{"formula": "GaMnNbO6", "sg": "P212121, orthorhombic", "xc": "ML-hybrid DFT (HSE06)", "predicted E_g^dir [eV]": 3.50}